CrAlMgO4 spinel (space group #74), temperature: 300 K; ML-r2SCAN+U; median lifetime (heat carriers) 24 ps
Sr3As2S (space group #189), temperature: 300 K; ML-r2SCAN+rVV10; median lifetime (heat carriers) 12 ps
Bi3TmLa2O12 (space group #148), temperature: 300 K; ML-DFT-r2SCAN; median lifetime (heat carriers) 15 ps
Ba3Sn2S7 (space group P21/c), at 300 K; ML-r2SCAN+rVV10; median lifetime (heat carriers) 7 ps